Surrogate-model predictions

When C2/m Ga2O3(100) on R-3m CuFeO2(01-12) is calculated with ML-predicted r2SCAN+rVV10, the work of separation is 1.76 J/m². When P63/mmc GaS(0001) on P42/mnm MgF2(110) is calculated with ML-predicted r2SCAN+rVV10, the work of separation is 0.25 J/m². We ran ML-predicted r2SCAN+rVV10 on orthorhombic diniobium carbide (100) grown on cubic TmIn3(100) and found that its work of separation is 3.08 J/m². We ran ML-predicted r2SCAN+rVV10 on cubic TiW(100) [bcc (100)] grown on tetragonal tantalum tetratelluride (110) and found that its work of separation is 2.38 J/m². We ran ML-predicted r2SCAN+rVV10 on tantalum nitride (10-10) (P-6m2) grown on tetragonal strontium disulfide (112) (remark: this method failed a lab check: work of separation) and found that its work of separation is 0.96 J/m². When cubic chromium(100) grown on hexagonal manganese telluride (10-10) is calculated with ML-predicted r2SCAN+rVV10 (remark: this method failed a lab check: work of separation), the work of separation is 1.44 J/m². When rhombohedral RbLaS2(10-11) grown on rhombohedral antimony telluride (0001) is calculated with ML-predicted r2SCAN+rVV10, the work of separation is 0.25 J/m². When cubic PdGa(111) grown on tetragonal yttrium tetraboride (100) is calculated with ML-predicted r2SCAN+rVV10, the work of separation is 2.94 J/m². When cubic holmium monotelluride (100) grown on orthorhombic Ru5Si3(010) is calculated with ML-predicted r2SCAN+rVV10, the work of separation is 2.22 J/m². When orthorhombic Ba3P4(100) grown on cubic LuNiSb(110) is calculated with ML-predicted r2SCAN+rVV10, the work of separation is 1.59 J/m². We ran ML-predicted r2SCAN+rVV10 on monoclinic Cu6Sn5(001) grown on tetragonal zinc aluminum selenide (100) (remark: this method failed a lab check: work of separation) and found that its work of separation is 0.46 J/m². When cubic Ti3AlC(100) grown on cubic niobium nitride (100) is calculated with ML-predicted r2SCAN+rVV10, the work of separation is 2.88 J/m². We ran ML-predicted r2SCAN+rVV10 on rhombohedral bismuth(01-12) grown on cubic TmIn3(110) and found that its work of separation is 1.2 J/m². When cubic yttrium dodecaboride (110) grown on cubic LaRh2(110) is calculated with ML-predicted r2SCAN+rVV10, the work of separation is 3.93 J/m². When tetragonal tantalum phosphide (103) grown on tetragonal dititanium nitride (111) is calculated with ML-predicted r2SCAN+rVV10, the work of separation is 3.65 J/m². When rhombohedral zinc metatitanate (0001) grown on trigonal CaMg2As2(0001) is calculated with ML-predicted r2SCAN+rVV10, the work of separation is 1.5 J/m². When trigonal ditantalum nitride (10-10) grown on monoclinic titanium trisulfide (10-1) is calculated with ML-predicted r2SCAN+rVV10 (remark: this method failed a lab check: work of separation), the work of separation is 2.64 J/m². When Pm-3m HoHg(111) on Fm-3m Cu(110) is calculated with ML-predicted r2SCAN+rVV10, the work of separation is 2.81 J/m². We ran ML-predicted r2SCAN+rVV10 on orthorhombic strontium zinc oxide (100) grown on titanium dioxide (101) (I4_1/amd) and found that its work of separation is 0.76 J/m². We ran ML-predicted r2SCAN+rVV10 on Fm-3m CrN(100) on F-43m AlAs(110) and found that its work of separation is 0.96 J/m². We ran ML-predicted r2SCAN+rVV10 on hexagonal thulium(0001) grown on tetragonal barium calcium tungstate (101) (remark: this method failed a lab check: work of separation) and found that its work of separation is 2.16 J/m². When tetragonal copper gallium sulfide (101) grown on monoclinic lutetium niobate (22-1) is calculated with ML-predicted r2SCAN+rVV10, the work of separation is 0.62 J/m². We ran ML-predicted r2SCAN+rVV10 on Fd-3m LaPt2(100) on R-3m Bi(0001) and found that its work of separation is 1.57 J/m². When Fdd2 PtF4(100) on Cmc21 Zn2PN3(100) is calculated with ML-predicted r2SCAN+rVV10, the work of separation is 1.4 J/m².